an ML model of a dielectric-dependent hybrid + SOC gives Sr₀.₅Ba₀.₅HfO₃/BaTi₀.₇₅Zr₀.₂₅O₃, strained to BiIn₀.₇₅Lu₀.₂₅O₃ (001) (remark: this method failed a lab check) a valence band discontinuity ΔE_v (positive if higher in Ba₀.₅Sr₀.₅HfO₃) of -0.55 eV.
an ML model of a dielectric-dependent hybrid + SOC predicts that AgNbO₃/Sr₀.₅Ba₀.₅HfO₃, strained to CaHfO₃ (001) (remark: this method failed a lab check) has a valence band discontinuity ΔE_v (positive if higher in AgNbO₃) of 1.18 eV.
an ML model of a dielectric-dependent hybrid + SOC predicts that NaTaO3/SrZrO3 on Ba0.5Ca0.5HfO3(001) (remark: this method failed a lab check) has a valence band discontinuity ΔE_v (positive if higher in NaTaO₃) of 0.53 eV.
an ML model of a dielectric-dependent hybrid + SOC gives Ba0.5Pb0.5HfO3/SrSnO3 on BaHf0.25Ti0.75O3(001) (remark: this method failed a lab check) a valence band discontinuity ΔE_v (positive if higher in Ba₀.₅Pb₀.₅HfO₃) of 1.14 eV.
an ML model of a dielectric-dependent hybrid + SOC predicts that KNb₀.₅Ta₀.₅O₃/Ca₀.₅Sr₀.₅TiO₃, strained to LaGaO₃ (001) (remark: this method failed a lab check) has a valence band discontinuity ΔE_v (positive if higher in KTa₀.₅Nb₀.₅O₃) of -0.29 eV.
an ML model of a dielectric-dependent hybrid + SOC predicts that AgTa0.25Nb0.75O3/KTa0.5Nb0.5O3 on BiScO3(001) (remark: this method failed a lab check) has a valence band discontinuity ΔE_v (positive if higher in AgTa₀.₂₅Nb₀.₇₅O₃) of 0.62 eV.
an ML model of a dielectric-dependent hybrid + SOC gives SrHfO3/CaZrO3 on NdScO3(001) (remark: this method failed a lab check) a valence band discontinuity ΔE_v (positive if higher in SrHfO₃) of -0.05 eV.
an ML model of a dielectric-dependent hybrid + SOC gives PbTi₀.₅Zr₀.₅O₃/YLu₀.₅Al₀.₅O₃, strained to SrTiO₃ (001) (remark: this method failed a lab check) a valence band discontinuity ΔE_v (positive if higher in PbZr₀.₅Ti₀.₅O₃) of 0.86 eV.
an ML model of a dielectric-dependent hybrid + SOC predicts that AgTaO3/SrZr0.75Ti0.25O3 on CaHfO3(001) (remark: this method failed a lab check) has a valence band discontinuity ΔE_v (positive if higher in AgTaO₃) of 0.92 eV.
an ML model of a dielectric-dependent hybrid + SOC predicts that BaTiO₃/Sr₀.₅Pb₀.₅Sn₀.₇₅Ti₀.₂₅O₃, strained to Ba₀.₅Ca₀.₅TiO₃ (001) (remark: this method failed a lab check) has a valence band discontinuity ΔE_v (positive if higher in BaTiO₃) of -0.50 eV.
an ML model of a dielectric-dependent hybrid + SOC gives La0.5Y0.5InO3/LaAlO3 on SrHfO3(001) (remark: this method failed a lab check) a valence band discontinuity ΔE_v (positive if higher in La₀.₅Y₀.₅InO₃) of -0.08 eV.
an ML model of a dielectric-dependent hybrid + SOC predicts that β-Al₁.₅In₀.₂₅Ga₀.₂₅O₃/β-Al₀.₇₅In₀.₅Ga₀.₇₅O₃, strained to β-Ga₂O₃ (001) (remark: this method failed a lab check) has a valence band discontinuity ΔE_v (positive if higher in β-Al₁.₅In₀.₂₅Ga₀.₂₅O₃) of -0.41 eV.
an ML model of a dielectric-dependent hybrid + SOC predicts that KNb₀.₅Ta₀.₅O₃/LaAlO₃, strained to CaTiO₃ (001) (remark: this method failed a lab check) has a valence band discontinuity ΔE_v (positive if higher in KTa₀.₅Nb₀.₅O₃) of -0.10 eV.
an ML model of a dielectric-dependent hybrid + SOC predicts that KTaO₃/LaScO₃, strained to SrTiO₃ (001) (remark: this method failed a lab check) has a valence band discontinuity ΔE_v (positive if higher in KTaO₃) of -0.29 eV.
an ML model of a dielectric-dependent hybrid + SOC predicts that KSbO₃/LaSc₀.₇₅Ga₀.₂₅O₃, strained to SrTiO₃ (001) (remark: this method failed a lab check) has a valence band discontinuity ΔE_v (positive if higher in KSbO₃) of -0.55 eV.
an ML model of a dielectric-dependent hybrid + SOC predicts that YScO₃/NaTaO₃, strained to NdScO₃ (001) (remark: this method failed a lab check) has a valence band discontinuity ΔE_v (positive if higher in YScO₃) of 0.05 eV.
an ML model of a dielectric-dependent hybrid + SOC predicts that BaSnO₃/NaSbO₃, strained to SrTiO₃ (001) (remark: this method failed a lab check) has a valence band discontinuity ΔE_v (positive if higher in BaSnO₃) of 0.27 eV.
an ML model of a dielectric-dependent hybrid + SOC gives CaSnO₃/BaSn₀.₇₅Hf₀.₂₅O₃, strained to SrHf₀.₂₅Ti₀.₇₅O₃ (001) (remark: this method failed a lab check) a valence band discontinuity ΔE_v (positive if higher in CaSnO₃) of -0.18 eV.
an ML model of a dielectric-dependent hybrid + SOC predicts that PbTiO₃/AgNbO₃, strained to PbHfO₃ (001) (remark: this method failed a lab check) has a valence band discontinuity ΔE_v (positive if higher in PbTiO₃) of 0.26 eV.
an ML model of a dielectric-dependent hybrid + SOC predicts that Bi₀.₅La₀.₅InO₃/LaYO₃, strained to PbHfO₃ (001) (remark: this method failed a lab check) has a valence band discontinuity ΔE_v (positive if higher in La₀.₅Bi₀.₅InO₃) of 0.67 eV.
an ML model of a dielectric-dependent hybrid + SOC predicts that CaZrO₃/Pb₀.₅Ba₀.₅TiO₃, strained to SrTiO₃ (001) (remark: this method failed a lab check) has a valence band discontinuity ΔE_v (positive if higher in CaZrO₃) of -1.43 eV.
an ML model of a dielectric-dependent hybrid + SOC predicts that K0.5Ag0.5NbO3/KTa0.5Sb0.5O3 on Ba0.5Pb0.5TiO3(001) (remark: this method failed a lab check) has a valence band discontinuity ΔE_v (positive if higher in K₀.₅Ag₀.₅NbO₃) of 0.88 eV.
an ML model of a dielectric-dependent hybrid + SOC predicts that Ca₀.₅Sr₀.₅TiO₃/SrGeO₃, strained to CaTiO₃ (001) (remark: this method failed a lab check) has a valence band discontinuity ΔE_v (positive if higher in Sr₀.₅Ca₀.₅TiO₃) of 0.18 eV.
an ML model of a dielectric-dependent hybrid + SOC gives SrHf₀.₅Zr₀.₅O₃/Ca₀.₅Ba₀.₅SnO₃, strained to PbSn₀.₅Ti₀.₅O₃ (001) (remark: this method failed a lab check) a valence band discontinuity ΔE_v (positive if higher in SrZr₀.₅Hf₀.₅O₃) of 0.29 eV.
an ML model of a dielectric-dependent hybrid + SOC predicts that NaSbO₃/LaGaO₃, strained to LaGaO₃ (001) (remark: this method failed a lab check) has a valence band discontinuity ΔE_v (positive if higher in NaSbO₃) of -0.74 eV.
an ML model of a dielectric-dependent hybrid + SOC predicts that Sr₀.₅Ca₀.₅Zr₀.₇₅Hf₀.₂₅O₃/SrHfO₃, strained to PbTiO₃ (001) (remark: this method failed a lab check) has a valence band discontinuity ΔE_v (positive if higher in Sr₀.₅Ca₀.₅Zr₀.₇₅Hf₀.₂₅O₃) of 0.01 eV.
an ML model of a dielectric-dependent hybrid + SOC predicts that Y₀.₅La₀.₅InO₃/Ba₀.₅Pb₀.₅Zr₀.₇₅Ge₀.₂₅O₃, strained to PbHfO₃ (001) (remark: this method failed a lab check) has a valence band discontinuity ΔE_v (positive if higher in La₀.₅Y₀.₅InO₃) of -0.32 eV.
an ML model of a dielectric-dependent hybrid + SOC predicts that BaTiO₃/LaScO₃, strained to SrZr₀.₅Sn₀.₅O₃ (001) (remark: this method failed a lab check) has a valence band discontinuity ΔE_v (positive if higher in BaTiO₃) of 0.37 eV.
an ML model of a dielectric-dependent hybrid + SOC gives AgNbO₃/SrHf₀.₂₅Zr₀.₇₅O₃, strained to BaSnO₃ (001) (remark: this method failed a lab check) a valence band discontinuity ΔE_v (positive if higher in AgNbO₃) of 1.17 eV.
an ML model of a dielectric-dependent hybrid + SOC gives β-Al₁.₂₅In₀.₂₅Ga₀.₅O₃/β-Ga₁.₂₅Al₀.₇₅O₃, strained to β-Ga₂O₃ (001) (remark: this method failed a lab check) a valence band discontinuity ΔE_v (positive if higher in β-Al₁.₂₅In₀.₂₅Ga₀.₅O₃) of -0.16 eV.
an ML model of a dielectric-dependent hybrid + SOC predicts that KTa0.5Nb0.5O3/LaAl0.75Sc0.25O3 on SrTiO3(001) (remark: this method failed a lab check) has a valence band discontinuity ΔE_v (positive if higher in KTa₀.₅Nb₀.₅O₃) of -0.09 eV.
an ML model of a dielectric-dependent hybrid + SOC predicts that SrSnO₃/LaScO₃, strained to BaSn₀.₅Ge₀.₅O₃ (001) (remark: this method failed a lab check) has a valence band discontinuity ΔE_v (positive if higher in SrSnO₃) of -0.68 eV.